Crystal & Space group & Functional & Slope of ln(magnetic moment) vs. ln(volume) \\
\hline
WCrMn2Fe2Sb2 & P-4m2 & ML-r2SCAN & 1.26 \\